Y8Si3PS4(0001) [#166] by ML-r²SCAN → work function φ 4.11 eV
Sr11Ga4Sn3 [#225] by ML-r²SCAN → shear modulus of elasticity 19.3 GPa